These calculated values have been blurred a little, so none is exact

[approximate HSE06] monoclinic HfO2, nearest-neighbor pair of W substituting for Hf and Sr replacing a Hf atom: CBM-referenced depth of ε(0/-1) = 2.38 eV
[approximate HSE06] Ga2O3 [C2/m], H migration by the interstitial mechanism, β-phase, charge +1: hopping barrier for long-range diffusion (along [0 1 0]) = 0.44 eV
[approximate HSE06] α-Al2O3, substitutional Zn on the Al site and the O monovacancy on neighbouring sites: binding energy with the Fermi level at the valence band's top = 0.42 eV
[approximate HSE06] 4H-SiC [P63mc], first-neighbour pair formed by the Be-on-Si substitution and a single S atom replacing C: binding energy (attraction positive) for Be_Si(-2) + S_C(+2) → Be_Si–S_C(0) = 3.1 eV